Estimates for ideal, clean interfaces

When a scandium monosilicide (111) (Cmcm)/RbLaO$_{2}$ (10$\bar{1}$4) (R$\bar{3}$m) junction is calculated with ML-r2SCAN+rVV10 (remark: this method failed a lab check: work of separation), the work per unit area to separate the interface into two free surfaces is 0.8 J/m^2.
We ran ML-r2SCAN+rVV10 on a dititanium nitride (110) (P4$_{2}$/mnm)/indium monoselenide (0001) (R3m) junction (remark: this method failed a lab check: work of separation) and found that its work per unit area to separate the interface into two free surfaces is 2.7 J/m^2.